## La3Tm3Zn3Sn2Pd4 [C2/m]
ML-r²SCAN results
electrical resistivity times electron MFP: 29.1 ×10⁻¹⁶ Ω m²

## SrGe3In9 [C2/m, #12]
ML-r²SCAN results
electrical resistivity times electron MFP: 17.1 ×10⁻¹⁶ Ω m²

## Hf2Al2Cu3Pt2Au3 [Pn-3]
ML-r²SCAN results
electrical resistivity times electron MFP: 23.7 ×10⁻¹⁶ Ω m²

## CaRhPtSi2 [I-4m2, #119]
ML-r²SCAN results
electrical resistivity times electron MFP: 14.9 ×10⁻¹⁶ Ω m²